Output of a DFT surrogate for possibly hypothetical materials.

Q: What does ML-r²SCAN give for barium tin oxide (Ba6SnO8) (space group Fm-3m)?
A: The electronic permittivity is 3.7.